Machine-learning estimates, not calculations

I4/m Ti5Te4(110) on Fm-3m SnTe(100) | ML-estimated r²SCAN+rVV10 (remark: this method failed a lab check: work of separation) | separation work: 0.43 J/m^2
cubic Cu3Au(111)/cubic ZrN(100) | ML-estimated r²SCAN+rVV10 | separation work: 2.17 J/m^2
C2/m TiO(20-1) on Fm-3m NdSe(100) | ML-estimated r²SCAN+rVV10 | separation work: 1.59 J/m^2
film of Ir(001) on VSi-terminated V3Si(001) | ML-estimated r²SCAN+rVV10 (remark: this method has passed no lab check, and failed one on pairs that react) | ideal work of separation (W_sep): 6.14 J/m^2
Fddd TiSi2(001) on Fm-3m Li2Se(111) | ML-estimated r²SCAN+rVV10 (remark: this method failed a lab check: work of separation) | separation work: 0.57 J/m^2
B2 YAg(100)/orthorhombic Ag3Sn(001) | ML-estimated r²SCAN+rVV10 | separation work: 2.49 J/m^2
cubic DyH2(110)/fcc Ni(110) | ML-estimated r²SCAN+rVV10 | separation work: 2.69 J/m^2
rhombohedral B6As(01-12)/trigonal HfS2(0001) | ML-estimated r²SCAN+rVV10 | separation work: 0.98 J/m^2
Pnnm Pd2B(010) on P6/mmm YSi2(10-11) | ML-estimated r²SCAN+rVV10 | separation work: 2.34 J/m^2
hexagonal Hf(10-11)/fcc Al(110) | ML-estimated r²SCAN+rVV10 | separation work: 3.37 J/m^2
tetragonal Ta3B2(110)/orthorhombic YBO3(100) | ML-estimated r²SCAN+rVV10 (remark: this method failed a lab check: work of separation) | separation work: 1.82 J/m^2
rhombohedral LiPb(01-12)/cubic Nb3Pt(110) | ML-estimated r²SCAN+rVV10 | separation work: 2.46 J/m^2
hexagonal Ti(10-10)/tetragonal TaAs(103) | ML-estimated r²SCAN+rVV10 | separation work: 3.66 J/m^2
tetragonal TiSb2(112)/D03 LaMg3(111) | ML-estimated r²SCAN+rVV10 | separation work: 2.37 J/m^2
orthorhombic Nb2C(100)/tetragonal TiAl3(112) | ML-estimated r²SCAN+rVV10 | separation work: 3.25 J/m^2
hexagonal Sr(10-11)/orthorhombic CaAg(010) | ML-estimated r²SCAN+rVV10 | separation work: 0.89 J/m^2
film of TiAl(101) on Sc2Si2O7(110) | ML-estimated r²SCAN+rVV10 (remark: this method failed a lab check: a work of adhesion's change between two substrates) | ideal work of separation (W_sep): 1.31 J/m^2
hexagonal SrCuAs(11-20)/cubic SrCl2(111) | ML-estimated r²SCAN+rVV10 | separation work: 0.43 J/m^2
orthorhombic ScSi(001)/rhombohedral LaAlO3(10-14) | ML-estimated r²SCAN+rVV10 (remark: this method failed a lab check: work of separation) | separation work: 1.6 J/m^2
tetragonal TaO2(100)/monoclinic Ba2Bi2O5(10-1) | ML-estimated r²SCAN+rVV10 (remark: this method failed a lab check: work of separation) | separation work: 0.47 J/m^2
film of Ti(0001) on β-silicon nitride-type Si3N4(0001) | ML-estimated r²SCAN+rVV10 (remark: this method failed its lab check) | ideal work of separation (W_sep): 4.47 J/m^2
cubic YPd3(100)/tetragonal CuInSe2(101) | ML-estimated r²SCAN+rVV10 (remark: this method failed a lab check: work of separation) | separation work: 1.96 J/m^2
Cmcm TaB(001) on Fdd2 Y3Ge5(010) | ML-estimated r²SCAN+rVV10 | separation work: 2.69 J/m^2
tetragonal Nb5Ge3(110)/hexagonal Mg(10-11) | ML-estimated r²SCAN+rVV10 | separation work: 2.24 J/m^2